At the ML-r²SCAN level, a dilute Al impurity in Fe (space group P63/mmc) shows an impurity solution energy relative to its pure element of -0.70 eV.